Estimates, from a fitted model

ML-estimated bulk modulus K [GPa]
B0.9C0.1N0.67 is 208
FeCoSb6 is 88
PbAsO2Br is 45.9
RbGe8 is 51
Bi2 Ga4 Gd3 I3 O12 is 74
Ga1 Mn1 O2 is 136
Al1 S1 Ti1 Zr1 is 120
SrNi2 is 83
SrCuHg9Br6O26 is 43.1
Fe1 Mg2 O6 Sb1 is 183
Zn0.78Fe0.22Se is 59
Rh2(TeO4)3 is 142
Li2 N2 Ti1 is 104
Ca2Cr8H2S15 is 78
tellurium disulfide is 16.3
La0.4Ca0.6MnO3 is 168
In1.89CoSe0.11 is 96
Nb0.78Mo0.22 is 189
Sc0.85Zr0.15F3.3 is 69
Al0.87Bi0.13PO4 (#5) is 39.5
Zr3N8 is 170
Al2 Pd1 S4 Se2 Zn1 is 39.2
C1 Ga1 Mn2 is 146
FeMn2.82V0.18 is 132